Estimates, from a fitted model

Each compound, then its ML-estimated volume per atom [Å³]
K2Al2As3: 26.5
LiTaH$_{5}$C$_{5}$ClO$_{4}$: 12.08
CEuFO$_{3}$ (P$\bar{6}$2c): 11.69
La$_{2}$MgO$_{2}$: 21.3
Ag$_{2}$CrF$_{6}$: 13.74
Sr2P7Br: 23.9
C$_{9}$H$_{4}$F$_{4}$B: 11.26
CsTa3Se2O10.8S1.2: 16.53